Surrogate-model predictions

compound  functional  remark  result
InGaN2(010) (Pmc2_1) [wurtzite (10-10)]/ZnO(0001)B (P6_3mc)  ML-estimated r2SCAN+rVV10  -  work of separation per unit area 2.27 J/m2
Ni3N(11-21) (P6_322)/MoO2(100) (P4_2/mnm)  ML-estimated r2SCAN+rVV10  -  work of separation per unit area 1.53 J/m2
GaN(10-10) (P6_3mc)/CaSb2O6(10-12) (P-31m)  ML-estimated r2SCAN+rVV10  -  work of separation per unit area 1.77 J/m2
NbN(110) with a Ni(111) overlayer  ML-estimated r2SCAN+rVV10  this method has passed no lab check, and failed one on pairs that react  interface separation energy 3.62 J/m2